Estimates, from a fitted model

Table. ML-estimated heat of formation [eV/at.].
NiYb: -0.34
NSe3: 0.34
Hg5LaPd4Y3: -0.71
ErFO: -4.2
Na3GaF6 (P21/c): -3.1
CaCoNdO4: -2.8
Br8HgRb2Re: -1.1
Ge4S7Sb2: -0.37